Crystal & Space group & Functional & Estimated energy gap [eV] \\
\hline
CdMn5Cl12 & C2/m & ML-HSE06 & 4.69 \\